Task: estimate the ML-r²SCAN+U result for monoclinic ordered Hf0.5Ti0.5AlSiSe6 (C2/m, no. 12).
Answer: conduction-band effective mass 1.09 m_e

Q: What does ML-r²SCAN give for Sc3HfN4 (P63/mmc)?
A: The predicted band gap is 0.00 eV.